Approximate values from a learned model for materials that may not exist (not calculations).

Within ML-r2SCAN, Al1 Sb1 Zn6 (space group P-1) is found to have a lowest plasma frequency ω_p of 5.70 eV. Within ML-r2SCAN, Ho10 Pt7 W1 (space group Pmma) is found to have a lowest plasma frequency ω_p of 2.11 eV. Within ML-r2SCAN, Mg2 Zn13 (space group P-1) is found to have a lowest plasma frequency ω_p of 6.24 eV. Zn6Ni5 (space group Immm) was studied in ML-r2SCAN, where its lowest plasma frequency ω_p equals 4.05 eV.